# ML estimates (not simulated directly)

SrHfO3/PbHfO3 heterostructure on a (001) Ba0.5Ca0.5HfO3 substrate | an ML model of a dielectric-dependent hybrid + SOC (remark: this method failed a lab check) | valence band lineup (SrHfO3 measured from PbHfO3) -1.23 eV
C12H8O4 (P-1) | ML-r2SCAN+rVV10 | compression modulus 16.5 GPa
CrB31N32 (No. 44) | ML-r2SCAN+rVV10 | shear modulus 120 GPa
HfSnO3 (No. 160), (10-14)-oriented surface | ML-r2SCAN | ionisation energy 5.20 eV